Rough figures, taken from calculations and perturbed at random.

Turning to P on Si's site next to interstitial H in diamond cubic Si (Fd-3m), the approximate DFT-HSE06 binding energy (neutral pair from neutral constituents, positive means attraction) amounts to about 1.65 eV.
Approximate r2SCAN+rVV10 with HSE06 band edges puts the hole barrier from SnO into SrSnO3 for the tetragonal SnO(001)/orthorhombic SrSnO3(010) interface at 3.19 eV.
Within approximate DFT-r2SCAN, the energy of segregation to the interface from within GaAs for the hydrogen interstitial at the interface between Al0.25Ga0.75As and the GaAs(001) substrate (1.56×10¹⁴ per cm²) comes to -0.05 eV.
Checked the approximate DFT-r2SCAN lowest energy found at a separation of 3.53 Å relative to the nearest-neighbor pair (charge state 0) for F on O's site next to La on Zr's site in HfZrO4 (Pc, an ordered alloy) and got about 0.13 eV.
With the approximate r2SCAN+rVV10 with HSE06 band edges functional, the electron barrier from Ho2O3 into Ca3VN3 for the orthorhombic Ca3VN3(100)/C-type Ho2O3(100) interface (remark: 4f levels left out) works out to about -0.8 eV.
In approximate DFT-HSE06, the binding energy (F_O^• + Vac_Zr^× -> (F_O–Vac_Zr)^•, positive means attraction) associated with the fluorine-vacancy pair (FO–VZr) in ordered Hf0.5Zr0.5O2 (Pc, no. 7, an ordered alloy) (remark: F_O–v_Zr(+1) can rearrange into a lower defect; the host may rearrange around F_O–v_Zr(+1); F_O–v_Zr can rearrange into a lower defect; v_Zr(0) can rearrange into a lower defect; the host may rearrange around v_Zr(0); v_Zr can rearrange into a lower defect) is 0.9 eV.
In this work, the Eb(sol–vac) (attraction positive) for Mn migration by the vacancy mechanism in Ir (Fm-3m, fcc, on Ir's site, paired with a vacancy of Ir) at the approximate DFT-r2SCAN level is 0.02 eV.
The predicted work of separation for X1-La2SiO5(100) on top of monoclinic HfS3(001), using approximate r2SCAN+rVV10, is 0.32 J m⁻².
With exchange and correlation described by approximate PBE0, the trap level Et − Ev (-2/0) for the magnesium-titanium pair (MgHf–TiHf) in ordered Hf0.5Zr0.5O2 (Pc, no. 7, an ordered alloy) is about 1.6 eV.
In the approximate DFT-HSE06 description of the nitrogen-strontium pair (NO–SrLa) in A-type La2O3 (remark: N_O–Sr_La(+6) may not be converged; the host may rearrange around N_O–Sr_La(+4); N_O–Sr_La(+4) may not be converged), the trap depth Ec − Et (+4/+6) is about 4.84 eV.
In this work, the E(interstitial in In0.5Ga0.5P bulk) − E(main interface site) for Cu as an interstitial at the interface of In0.5Al0.5P on In0.5Ga0.5P(001) (1.55×10¹⁴ per cm²) at the approximate DFT-HSE06 level is about 0.08 eV.
In approximate DFT-r2SCAN, the activation energy for diffusion associated with diffusion of the Cr_Ag-Vac_Ag complex in Ag (Fm-3m, no. 225, fcc) is 1.71 eV.
The value we adopt for the approximate DFT-r2SCAN ideal work of separation with unrelaxed surfaces of the ZrO2/Mo3Cr interface (remark: a learned potential made the glass) is 3.28 J m⁻².
The approximate DFT-r2SCAN functional places the lowest energy found at a separation of 4.71 Å relative to the nearest-neighbor pair (charge state +2) for the phosphorus-phosphorus pair (PGe–PGe) in Ge-I at about -0.60 eV.
